Estimates, from a fitted model

For each compound: ML-estimated formation enthalpy [eV/atom]; ML-estimated Young's modulus [GPa]; ML-estimated coefficient of thermal conductivity [W/(cm K)]; ML-estimated compression modulus [gigapascals]; ML-estimated melting point [K]
In3Tm4 = -0.54, 78, 0.061, 65, 1500
Mo0.91Pt1.09 = -0.31, 370, 0.253, 290, 2100
F4TlYb = -3.4, 63, 0.0152, 53, 1200
O12SnTa4 = -2.9, 180, 0.0286, 180, 1900
NbAl0.7Cu1.3 (P6_3/mmc) = -0.26, 210, 0.168, 160, 1500
Cs2TeO4 (Pccn) = -1.6, 28, 0.0120, 23, 1000
Eu4ILiO10 = -2.7, 130, 0.0207, 120, 1700
IrO8V3 = -2.1, 240, 0.066, 220, 1700
N2Nd4O3 = -2.8, 150, 0.0227, 120, 2000
In2Sc = -0.50, 90, 0.221, 70, 1300
Ca6Cd3N14W6 = -0.8, 230, 0.058, 170, 1900
NiSi3 = -0.21, 170, 0.291, 130, 1100
CoEu2O4 = -2.8, 150, 0.0406, 140, 1900
Sb3Pb2NO11 = -1.3, 77, 0.0155, 70, 1200
BrCa9Cd3KO15 = -2.5, 130, 0.0218, 100, 1800
Cu5Li = -0.04, 110, 2.10, 110, 1200